monoclinic Ba<sub>2</sub>Ru<sub>2</sub>P<sub>2</sub>N in C2/m, Ru–N antisite pair, charge: 0 | ML-DFT (r2SCAN) | antisite pair formation energy (nearby sites): 3.23 eV
β-Al<sub>0.5</sub>In<sub>0.25</sub>Ga<sub>1.25</sub>O<sub>3</sub>/β-Al<sub>1.5</sub>In<sub>0.25</sub>Ga<sub>0.25</sub>O<sub>3</sub> heterojunction, strained to β-Ga<sub>2</sub>O<sub>3</sub> (010) | an ML model of a dielectric-dependent hybrid+SOC (remark: this method failed a lab check) | valence band step from β-Al<sub>1.5</sub>In<sub>0.25</sub>Ga<sub>0.25</sub>O<sub>3</sub> to β-Al<sub>0.5</sub>In<sub>0.25</sub>Ga<sub>1.25</sub>O<sub>3</sub>: 0.29 eV
cubic Ti<sub>3</sub>Ni<sub>3</sub>As<sub>4</sub> in I-43d | ML-DFT (r2SCAN) | shear modulus G: 71 GPa
a-Zn<sub>29.5</sub>Sn<sub>7.1</sub>W<sub>5</sub>O<sub>58.5</sub> | ML-r2SCAN+rVV10 (remark: a learned potential made the glass) | density: 6.19 g/cm^3
Fm-3m aluminum(100)/Fddd titanium disilicide (111) interface | ML-r2SCAN+rVV10 (remark: this method failed a lab check) | separation work: 1.91 J m⁻²
orthorhombic AgPdNbO<sub>4</sub> in Pmna | ML-DD-r2SCANH with spin-orbit coupling | predicted energy gap: 2.37 eV
InAs<sub>1−x</sub>Sb<sub>x</sub> (x = 0.0625)/Al<sub>0.125</sub>Ga<sub>0.875</sub>As<sub>0.0625</sub>Sb<sub>0.9375</sub> heterojunction, strained to GaAs<sub>0.0625</sub>Sb<sub>0.9375</sub> (001) | ML-HSE06+SOC (remark: this method failed a lab check) | valence band step from Al<sub>0.125</sub>Ga<sub>0.875</sub>As<sub>0.0625</sub>Sb<sub>0.9375</sub> to InAs<sub>0.9375</sub>Sb<sub>0.0625</sub>: -0.42 eV
cubic cadmium sulfide in F-43m, In dopant on a Cd site, growth conditions giving the lowest defect formation energy | ML-r2SCAN with HSE06 band edges (remark: further charges may be stable) | E<sub>form</sub> (E<sub>F</sub> at midgap): -0.61 eV
In<sub>0.375</sub>Al<sub>0.625</sub>As<sub>0.1875</sub>P<sub>0.8125</sub>/Al<sub>0.0625</sub>Ga<sub>0.9375</sub>As<sub>0.75</sub>P<sub>0.25</sub> heterojunction, strained to GaAs (001) | ML-HSE06+SOC (remark: this method failed a lab check) | valence band step from Al<sub>0.0625</sub>Ga<sub>0.9375</sub>As<sub>0.75</sub>P<sub>0.25</sub> to In<sub>0.375</sub>Al<sub>0.625</sub>As<sub>0.1875</sub>P<sub>0.8125</sub>: -0.58 eV
Cmc21 SrBi2Ta2O9(100) on Pmc21 AlGaN2(100) [wurtzite (11-20)], fit 4 | ML-r2SCAN+rVV10 (remark: this method failed a lab check) | separation work: 3.01 J m⁻²
tetragonal Ti<sub>2</sub>Ga<sub>5</sub>MoPt<sub>2</sub> in P4/mmm | ML-DFT (PBEsol) | intrinsic resistivity at 300 K: 42.8 micro-ohm cm
Fm-3m lead selenide (100)/C2/c gadolinium niobate (010) junction | ML-r2SCAN+rVV10 with HSE06 band edges (remark: 4f levels left out) | valence band step from GdNbO<sub>4</sub> to PbSe: 3.66 eV